Estimated by a model fitted to DFT

| Compound | Space group | System | Functional | Result |
|---|---|---|---|---|
| rutile GeO2 | P42/mnm | W_Ge-Be_i complex | ML-predicted hybrid DFT (HSE06) | binding energy (positive if they attract) (W_Ge(+1) + Be_i(+2) → W_Ge–Be_i(+3)) -0.67 eV |
| h-BN | P63/mmc | La_B-C_i complex | estimated hybrid DFT (HSE06) | binding energy (positive if they attract) (Fermi level at mid-gap) 1.69 eV |
| wurtzite AlN | - | I_N-Zn_Al complex | ML-hybrid DFT (HSE06) | binding energy (positive if they attract) (I_N(+2) + Zn_Al(-1) → I_N–Zn_Al(+1)) 1.78 eV |
| ordered Hf0.5Zr0.5O2 | Pc | Ti_Hf-Cr_i complex, ordered alloy phase | ML-hybrid DFT (HSE06) | binding energy (positive if they attract) (between neutral defects) 1 eV |
| cuprite (Cu2O) | - | Al_Cu-F_i complex | surrogate hybrid DFT (HSE06) | binding energy (positive if they attract) (Al_Cu(0) + F_i(-1) → Al_Cu–F_i(-1)) 0.47 eV |
| θ-Al2O3 | - | C_Al-Mg_Al complex | surrogate hybrid DFT (HSE06) | binding energy (positive if they attract) (Fermi level at the conduction band's bottom) -0.53 eV |
| sinoite (Si2N2O) | - | C_N-Fe_i complex | estimated hybrid DFT (HSE06) | binding energy (positive if they attract) (C_N(-1) + Fe_i(0) → C_N–Fe_i(-1)) 0.38 eV |
| zinc blende AlAs | - | C_i-Li_i complex | surrogate hybrid DFT (HSE06) | binding energy (positive if they attract) (C_i(0) + Li_i(+1) → C_i–Li_i(+1)) 0.49 eV |